ML estimates (not first-principles results)

Ba3InNiSn17Pt9 in Cm was studied in ML-DFT (r2SCAN), where its formation energy with SOC equals -0.54 eV/atom.
Within ML-r²SCAN with HSE06 band edges, a Si$_{\mathrm{S}}$ center in AgAlP$_{2}$S$_{6}$ in Fdd2 (remark: further charges may be stable) is found to have a (0/-) charge transition level below the CBM of 1.26 eV.
Within ML-DFT (r2SCAN), Sc$_{2}$Mn$_{18}$FeCu$_{6}$ in P$\bar{6}$m2 is found to have a root-mean-square Fermi velocity of 1.59 ×10⁵ m/s.
Mn$_{4}$Ge$_{2}$Pd$_{3}$Br$_{16}$F$_{8}$ in Cmcm was studied in ML-r²SCAN+U, where its B/G equals 2.21.
Within ML-hybrid DFT (HSE06), Cu$_{9}$Cd$_{3}$SnSb$_{3}$Se$_{13}$ in R3c is found to have a magnetic moment of 0.000 μB per atom.
Within ML-DFT (r2SCAN), Mn$_{6}$Cr$_{2}$Fe$_{2}$Co$_{5}$Rh$_{5}$ in Immm is found to have a μ_0M_s of 1.502 T.
La$_{2}$HfMnO$_{6}$ in P2$_{1}$/c was studied in ML-r²SCAN+U, where its d ln M/d ln V equals 0.05.
Within ML-r²SCAN+SOC, Y6Mg8Pa3Tl6Se6S20 in C2/m is found to have a r2SCAN+SOC band gap of 0.40 eV.
Within ML-DFT (r2SCAN), Zr$_{2}$Ni$_{3}$Pt$_{3}$ in Pmmm is found to have an electronic density of states N(E$_{F}$) with SO coupling of 0.161 per eV per atom.
Within ML-r²SCAN+rVV10, rhombohedral Sb$_{2}$TeSe$_{2}$(0001) covered by zircon-type CaCrO$_{4}$(100) is found to have a shortest interfacial contact distance of 3.12 Å.
Within ML-DFT (r2SCAN), V$_{2}$Ni$_{6}$Rh in C2/m is found to have an optical reflectivity R at 633 nm of 69.4 %.
Within ML-DFT (r2SCAN), NbRhCoRe in F$\bar{4}$3m is found to have a Debye characteristic temperature of 371 K.
Ca$_{2}$Zn$_{2}$Ga in Cmmm was studied in ML-DFT (r2SCAN), where its Debye characteristic temperature equals 299 K.
HfAl$_{4}$Rh in F$\bar{4}$3m was studied in ML-DFT (r2SCAN), where its optical reflectivity R at 650 nm equals 55.9 %.
AgSnTeSe$_{4}$ in P4/mbm was studied in ML-r²SCAN+rVV10, where its unscreened free-electron (Drude) plasma energy equals 2.91 eV.
Within ML-r²SCAN+rVV10, a Cu(111) coating on TiAl-ended Ti$_{3}$AlN(001) (remark: this method failed a lab check) is found to have a work of adhesion W$_{ad}$ (at most 2γ_metal) of 3.21 J/m².